Formula	Space group	System	Method	Result
tetragonal RbSrAs	P4/nmm, no. 129	T/K = 300	ML-r2SCAN+rVV10	coherence contribution to lattice thermal conductivity in percent 9.5
hexagonal Ba6Ag2C	P6_3/mcm, no. 193	-	ML-r2SCAN	N(E_F) 0.78 per eV per atom
trigonal Ni3SbTePt4	P-3m1, no. 164	-	ML-r2SCAN	ε″ (interband, 1.25 eV) 33.0
tetragonal AlScS2F2	P4mm, no. 99	-	ML-r2SCAN	α_e 12.5 Å³ per formula unit